* InFeF₆ in R-3: ML-r2SCAN+U and HSE06 static dielectric constant 7
* CaMg₂Ti₂O₇ in Imm2: ML-DFT (r2SCAN) static dielectric constant 44
* BaCo₄SO₁₀ in I4₁/amd: ML-DFT (r2SCAN) static dielectric constant 13
* MgAlB₃O₇ in Cmme: ML-DFT (r2SCAN) static dielectric constant 8
* LiSr2(CN2)Br3 in P21: ML-DFT (r2SCAN) static dielectric constant 8
* K₂MnZnFe₂O₉ in Cc: ML-r2SCAN+U and HSE06 static dielectric constant 11
* Ir4As2O9 in P1: ML-r2SCANh static dielectric constant 12
* B₂Se₃ in Imm2: ML-r2SCAN and r2SCAN+rVV10 static dielectric constant 8